Estimated by a model fitted to DFT

formula & symmetry & case & method & remark & result \\
\hline
zinc-blende CdTe & - & H_i interstitial beside interstitial Cu & estimated HSE06 & - & neutral-state association energy 1.09 eV \\
ferroelectric orthorhombic HfO2 & - & complex of a Lu atom occupying a Hf site and a Se atom occupying an O site & ML-estimated HSE06 & - & pair binding energy (Lu_Hf(-1) + Se_O(-1) → Lu_Hf–Se_O(-2)) 0.05 eV \\
diamond cubic Si & Fd$\bar{3}$m & defect pair of a substitutional Se dopant and an interstitial vanadium atom & surrogate HSE06 & shallow levels aren't counted & transition level above valence band (+2/+1) 0.12 eV \\
monoclinic ZrO2 & P21/c & V_Zr vacancy beside beryllium substituting for zirconium & surrogate HSE06 & shallow levels aren't counted & E(0/-1) − E_VBM 1.6 eV \\
InP & - & interstitially diffusing Cd in charge state 0, zinc-blende & estimated r2SCAN & - & diffusion barrier 0.84 eV \\
HfZrO4 & Pc & P substituting for O next to substitutional Ti on the Zr sublattice, an ordered alloy & surrogate HSE06 & shallow levels aren't counted & ε(+7/+5) above the valence band maximum 1.34 eV \\
α-quartz SiO2 & P3221 & complex of Hf in place of one Si atom and a Te atom occupying an O site & estimated HSE06 & shallow levels aren't counted & ε(+4/+3) measured down from the conduction band edge 7.46 eV \\
In2O3 & - & W atom at an interstitial site carrying total charge +2, bixbyite & ML-r2SCAN & - & long-range migration barrier 1.82 eV \\
hexagonal La2O3 & - & Al substituting for La and substitutional Sn on the La site side by side & surrogate HSE06 & - & defect-pair binding energy for Al_La(0) + Sn_La(-1) → Al_La–Sn_La(-1) 0.24 eV \\
rutile SnO2 & P42/mnm & Mn-on-Sn substitution as a nearest neighbour of La substituting for Sn & ML-estimated HSE06 & shallow levels aren't counted & E(+2/+1) − E_VBM 0.36 eV \\
beta-Si3N4 & P63/m & As on Si's site next to interstitial vanadium (V, which isn't a vacancy) & estimated HSE & - & complex binding energy (Fermi energy at the conduction band edge, positive means attraction) 1.07 eV \\
zircon, ZrSiO4 & - & Cu interstitial with Sc substituting for Si as its nearest neighbour & ML-predicted HSE06 & - & binding energy (positive if they attract) (Fermi level at mid-gap) 0.72 eV \\